Surrogate-model predictions

monoclinic HfO2, Mo at a site normally held by Hf paired with an interstitial Cu atom at nearest-neighbour distance
functional: surrogate HSE06
binding energy at E_F = the conduction band's bottom: 0.41 eV